Values estimated by a neural network for possibly hypothetical materials (not calculations):

We ran ML-r2SCAN+rVV10 on Ca1 Cu1 S2 Sn1 [#166] and found that its reflectance (450 nm) is 30 %. We ran ML-r²SCAN on P1 Sb1 Ti1 Zr1 [#71] and found that its reflectance (450 nm) is 48 %. When C2 Ge6 Mg8 Ni6 Sr3 [#139] is calculated with ML-r²SCAN, the reflectance (450 nm) is 41 %. When As12 Er4 Sb3 Sn9 [#220] is calculated with ML-r²SCAN, the reflectance (450 nm) is 53 %. We ran ML-r²SCAN on MgNi6Hf6 [P6/mmm] and found that its reflectance (450 nm) is 49 %. We ran ML-r²SCAN on Mn2 Pt1 Rh1 Ti1 [#123] and found that its reflectance (450 nm) is 55 %. When Cu1 Sc4 Se2 Te1 [#10] is calculated with ML-r2SCAN+rVV10, the reflectance (450 nm) is 30 %. When B8 Cr18 Nb1 Zn16 [#99] is calculated with ML-r²SCAN, the reflectance (450 nm) is 55 %.